# Machine-learning estimates for possibly hypothetical materials

With ML-r²SCAN+rVV10 with HSE06 band edges, we obtain for a SiTe2(0001)/GdTaO4(010) stack (remark: this method failed a lab check; 4f levels left out) an E_c − E_F at the interface of 2.2 eV.
With ML-r²SCAN+U+rVV10, we obtain for Mn3SnPb3Se3O14 in I4/mcm a heat of formation of -1.4 eV per atom.
With ML-PBEsol, we obtain for TiMnB2 in #38 an electrical resistivity at 300 K of 27 uOhm cm.
Calculations on YSnGe in #62 with ML-r²SCAN, quasi-harmonic to first order yield an α_V/3 at 300 K (r2SCAN) of 15 10⁻⁶/K.